Neural-network predictions for real and hypothetical materials (not simulated directly):

1. Zr4TiNb (P4/nmm): ML-DFT (r2SCAN) bare Drude plasma energy 3.9 eV
2. Rb2Ga2I7Cl5 (P63/mmc): ML-r2SCAN+rVV10 shifted to the HSE06 gap ideal solar cell efficiency for a 0.5 μm thick absorber with direct absorption only 8 %